La6Ta13Al4 (Cmmm, #65)
functional: ML-r²SCAN
ε″ (interband, 1.5 eV): 30.6

CaMg7Cu5 (Imm2, #44)
functional: ML-r²SCAN
ε″ (interband, 3 eV): 6.71

Bi5Al2As (I4/mcm)
functional: ML-r²SCAN
remark: probably metallic, and in good metals electrons carry most of the heat
κ_min: 0.288 W/mK

ZrSe2I2 (C2/m, #12)
functional: ML-r2SCAN + SOC
conduction-electron spin splitting: 0.0 meV

Hf8Al35Cu8Ag5 (R3m)
functional: ML-r²SCAN
fraction of daylight transmitted by a 10-nm-thick film: 13.6 %

Sr2BiO2(PO4) (Cmc2_1, #36)
functional: ML-r²SCAN
maximum e31,f: 0.36 C m⁻²

K3Al2(AsO4)3 (Pna2_1, #33)
functional: ML-r²SCAN
mean phonon frequency: 396 cm⁻¹

(C6H10N2)Cl2 (P-1, #2)
functional: ML-r2SCAN + SOC
valence-band spin-splitting coefficient α: 0.0000 eV Å

CaLaAu2 (P4/mmm)
functional: ML-r²SCAN
ε″ (interband, 1.25 eV): 15.1

Pr4Sc2PdN4 (C2, #5)
functional: ML-r²SCAN
fraction of daylight transmitted by a 10-nm-thick film: 50.7 %

Mo2O2(TeO3) (P21/c), neutral Mo vacancy, Mo-rich
functional: ML-r2SCAN+U
ΔM_tot: 0.29 μB

RbGeF5 (C2/c, #15)
functional: ML-r²SCAN
electron effective mass along the c axis: 0.64 m₀

KTiCd5 (P-1)
functional: ML-r²SCAN
reflectance at 633 nm: 57.6 %

Cs2P3 (Fmmm, #69)
functional: ML-r2SCAN shifted to the HSE06 gap
photon energy at which the direct absorption coefficient reaches 10 μm⁻¹: 2.14 eV

Hf3Mn6Tl3Ni4Pd2 (P4/mmm, #123)
functional: ML-r²SCAN
ε″ (interband, 3 eV): 15.0

La4Cr2AgTeSe5 (P-6m2)
functional: ML-r²SCAN
ε″ (interband, 1 eV): 7.5

cubic LaB6(111)/trigonal Ge2Sb2Te5(0001)
functional: ML-r2SCAN+rVV10
shortest nearest-neighbor distance across the interface: 2.85 Å

CePd2In (P6_3/mmc, #194)
functional: ML-r²SCAN
resistivity–mean free path product along the worst axis: 22.1 ×10⁻¹⁶ Ω m²

YNbO4 (yttrium orthoniobate) (C2/m, #12), at 300 kelvin
functional: ML-r²SCAN
median MFP of heat-carrying phonons: 17.2 nm

InHfSbS5 (P3m1, #156)
functional: ML-r2SCAN+rVV10
energy spacing of the two uppermost valence bands: 0.757 eV

Im-3m Mo(110) on C2 Ni5Ge3(001)
functional: ML-r2SCAN+rVV10
contact potential difference Φ(Mo) − Φ(Ni5Ge3): -0.03 eV

UC5O6N2H2 (C2/c, #15)
functional: ML-r2SCAN+rVV10
energy spacing of the two uppermost valence bands: 0.007 eV

HgV4Te8 (R3m)
functional: ML-r²SCAN
energy advantage of parallel spin alignment over the best alternative arrangement: 8 meV per magnetic atom

Ba2Sr7B6WSe15O6 (P2_1/c, #14)
functional: ML-r²SCAN
e⁻ polaron eff. mass: 3.71 m₀